ML estimates:

When C₁₂H₃₂CrLi₂O₁₈ (space group P1) is calculated with ML-r2SCAN+rVV10, the magnetization M is 0.036 μB/atom.

We ran ML-r2SCAN meta-GGA on MgTi₂Fe₈Cd (space group R3m) and found that its magnetization M is 1.339 μB/atom.

When HfCoCuAl (space group F4̄3m) is calculated with ML-r2SCAN meta-GGA, the magnetization M is 0.000 μB/atom.

We ran ML-r2SCAN meta-GGA on Pt₂NiAl₄ (space group R3̄m) and found that its magnetization M is 0.000 μB/atom.